A fitted model's guesses (not calculations):

ML-r²SCAN run on Ta₇Ga₈Ni (P4/mmm, tetragonal) finished: resistivity ρ at 300 K = 28.4 micro-ohm cm
ML-r²SCAN run on AgPd₅Se₈ (F4̄3m, cubic) finished: resistivity ρ at 300 K = 96 micro-ohm cm
ML-PBEsol run on Mn₁₀Ga₃As₃ (P6̄2m, hexagonal) finished: resistivity ρ at 300 K = 79 micro-ohm cm
ML-PBEsol + SOC run on HgTe3 (Cmcm) finished: resistivity ρ at 300 K = 42.0 micro-ohm cm